Compound	Space group	Functional	Hydrostatic bulk modulus [GPa]
Ba3Al2Si3O12	Ia-3d	ML-DFT-r2SCAN	152
Cu15 Ga1 Ir35	Immm	ML-DFT-r2SCAN	296
As1 F1 O3 Sn1	P2$_{1}$/c	ML-r2SCAN+rVV10	22
Ag6 Cd3 S8 Si5 Te8	Fdd2	ML-r2SCAN+rVV10	40
C$_{10}$H$_{17}$O$_{2}$PS	C2	ML-r2SCAN+rVV10	10
Au1 Ga3 Ge4 La1 Mg6	P4/nmm	ML-DFT-r2SCAN	65
Al7 Au3 Sr1	R-3c	ML-DFT-r2SCAN	97
As1 Ba8 Ni1 Pd1	Cmm2	ML-DFT-r2SCAN	11
Ba4 Fe3 Nb1 O12	Im-3m	ML-r2SCAN+U	152
Ta2V3Nb	R-3m	ML-DFT-r2SCAN	206
La1 O13 P5 V4 Zn8	P2	ML-r2SCAN+U	105
Cd3 S1 Se2	Cmc2$_{1}$	ML-r2SCAN+rVV10	57
Cd3 F9 Ga1 N7 Y8	P4mm	ML-DFT-r2SCAN	119
Th2U2Ta3N11	Pm	ML-DFT-r2SCAN	214
B1 Fe6 N2	C2/m	ML-DFT-r2SCAN	192
Eu5 S12 Sc3	P-62m	ML-DFT-r2SCAN	65
La1 Se4 Tm3	P-4n2	ML-r2SCAN+rVV10	87
K2MgHf2Se6	P2/m	ML-r2SCAN+rVV10	35
ScNi2B2C	I4/mmm	ML-DFT-r2SCAN	211
Al1 Ni6 W1	Pmm2	ML-DFT-r2SCAN	237
Ba1 Mg1 O2	Pnma	ML-r2SCAN+rVV10	82
La3 P1 Te2	Immm	ML-DFT-r2SCAN	62
C4 Nb3 Ti1	Pbcm	ML-DFT-r2SCAN	302
Pt1 W12	I4/mmm	ML-DFT-r2SCAN	320